Surrogate-model predictions

[ML-predicted HSE06] germanium, Te-O pair (Te_Ge–O_i): binding energy (positive if they attract) (Te_Ge(+2) + O_i(0) → Te_Ge–O_i(+2)) = 0.11 eV
[ML-predicted HSE06] α-quartz SiO2 (P3221), Y on Si's site next to interstitial H: binding energy (positive if they attract) (Y_Si(0) + H_i(+1) → Y_Si–H_i(+1)) = 1.35 eV
[surrogate HSE06] monoclinic gallium oxide, Br-Si pair (Br_O–Si_Ga): binding energy (positive if they attract) (Br_O(+1) + Si_Ga(+1) → Br_O–Si_Ga(+2)) = -0.95 eV
[ML-HSE06] α-Al2O3 (R-3c), Al on O's site next to Ca on Al's site: binding energy (positive if they attract) (Al_O(+5) + Ca_Al(0) → Al_O–Ca_Al(+5)) = 3.47 eV
[estimated HSE06] 4H-SiC (P63mc), F on C's site next to Mg on Si's site: binding energy (positive if they attract) (Fermi level at mid-gap) = 3.4 eV
[ML-predicted HSE06] cubic boron arsenide (F-43m, no. 216), As-Cl pair (As_B–Cl_As): binding energy (positive if they attract) (As_B(0) + Cl_As(0) → As_B–Cl_As(0)) = 1.68 eV
[ML-predicted HSE06] hafnium oxide (Pca21, no. 29), Re-N pair (Re_Hf–N_i): binding energy (positive if they attract) (Re_Hf(-1) + N_i(-1) → Re_Hf–N_i(-2)) = 0.38 eV
[ML-estimated HSE06] HfZrO4 (Pc), As on O's site next to Ge on Hf's site, an ordered alloy: binding energy (positive if they attract) (between neutral defects) = 1.36 eV
[ML-estimated HSE06] baddeleyite (zirconia), Mg-Se pair (Mg_Zr–Se_O): binding energy (positive if they attract) (Fermi level at the host's own trapped hole's level) = 2.11 eV
[ML-HSE06] aluminum nitride, Ti-Cl pair (Ti_Al–Cl_i): binding energy (positive if they attract) (Fermi level at the conduction band's bottom) = 0.56 eV
[surrogate HSE06] wurtzite GaN (P63mc), Ag on Ga's site next to Cd on Ga's site: binding energy (positive if they attract) (Fermi level at mid-gap) = -0.25 eV
[surrogate HSE06] rutile TiO2 (P42/mnm), Br on O's site next to interstitial Ni: binding energy (positive if they attract) (Br_O(+1) + Ni_i(+2) → Br_O–Ni_i(+3)) = -0.01 eV
[estimated HSE06] alpha-tin monoxide (P4/nmm, no. 129), H-Na pair (H_i–Na_i): binding energy (positive if they attract) (H_i(+1) + Na_i(+1) → H_i–Na_i(+2)) = -0.05 eV
[ML-estimated HSE06] zinc-blende SiGe, Be-Ga pair (Be_Si–Ga_Si), alloy in an ordered configuration: binding energy (positive if they attract) (Fermi level at the conduction band's bottom) = -0.62 eV
[estimated HSE06] h-BN (P63/mmc), C on N's site next to Mg on B's site: binding energy (positive if they attract) (Fermi level at the conduction band's bottom) = -1.58 eV
[ML-predicted HSE06] rhombohedral LaAlO3 (R-3c), Ga on La's site next to a vacancy of O: binding energy (positive if they attract) (Fermi level at the conduction band's bottom) = 0.73 eV